In place of calculations or measurements, all entries below give a machine-learned model's estimate of what the named method would yield. Some random noise has been added.

Note on the fluorine-fluorine pair (F_S–F_S) in 2H-molybdenum disulphide (P63/mmc): binding energy (positive if they attract) (between neutral defects) with ML-estimated HSE is 0.1 eV.
We report the ML-estimated HSE binding energy (positive if they attract) (between neutral defects) for tungsten in an interstitial position complexed with scandium in an interstitial position (Wᵢ–Scᵢ) in gallium(III) antimonide as 0.7 eV.
This section concerns a substitutional Te impurity at the Sb site next to an interstitial W atom in zinc-blende GaSb (#216), whose pair binding energy (neutral defects, isolated defects minus complex) in ML-estimated HSE is about 0.07 eV.
For the Bi_P-O_P complex in GaP, the binding energy (positive if they attract) (between neutral defects) expected from ML-estimated HSE is 0.3 eV.
The binding energy E_b (neutral pair from neutral constituents, isolated defects minus complex) for the (H(N)–S(i)) defect complex in β-Si3N4, according to ML-estimated HSE, is about 4.15 eV.
As for a nearest-neighbor Bi_O–S_O pair in bixbyite In2O3, the association energy (energy released on pairing) for neutral pair from neutral constituents with ML-estimated HSE comes out at 0.2 eV.
With ML-estimated HSE, the E_bind (neutral defects, isolated defects minus complex) for S on O's site next to interstitial Hf in α-quartz SiO2 (P3221) is 0.3 eV.
Checked the ML-estimated HSE pair binding energy (energy cost of separating the pair) for neutral pair from neutral constituents for the (Ta(Si) + O(i)) complex in tetragonal ZrSiO4 (I41/amd) and got 4.2 eV.
The pair binding energy for neutral defects (positive means attraction) for the ($\mathrm{In_{B}}$–$\mathrm{Ni_{i}}$) defect complex in h-BN (P6$_3$/mmc, #194), according to ML-estimated HSE, is 1.7 eV.
For a tellurium–silver defect pair (TeO–AgSn) in rutile tin dioxide (P4_2/mnm, no. 136), we find the ML-estimated HSE binding energy (positive if they attract) (between neutral defects) to be 3.8 eV.
Here the binding energy of the complex (energy cost of separating the pair) for neutral pair from neutral constituents for the Ge-Mo pair (Ge_Ga–Moᵢ) in zincblende gallium antimonide is given by ML-estimated HSE as about 0.4 eV.
For reference, the ML-estimated HSE Eb for neutral defects (energy cost of separating the pair) for Sb on O's site next to interstitial F in hexagonal La2O3 (P-3m1) is 0.3 eV.
Entry for Bi on O's site next to C on O's site in wurtzite BeO (P63mc): ML-estimated HSE pairing energy (energy released on pairing) for neutral defects = 4.6 eV.
System: a vacancy of Ga next to interstitial Sc in InGaZnO4 (P2/m, an ordered alloy); functional: ML-estimated HSE; pairing energy (positive if bound) for neutral defects: 8.7 eV.
The short answer is that the ML-estimated HSE binding energy of the complex for neutral pair from neutral constituents (positive if bound) for a complex of Ti at the Al position and Ag in an interstitial position in θ-Al2O3 is 0.9 eV.
For reference, the ML-estimated HSE binding energy of the complex for neutral pair from neutral constituents (> 0 is attractive) for a complex of substitutional Pt and substitutional Zr in diamond (carbon) is 1.00 eV.
Entry for a defect pair of cobalt at the indium position and tungsten at the indium position in cubic In2O3: ML-estimated HSE binding energy (positive if they attract) (between neutral defects) = -0.5 eV.
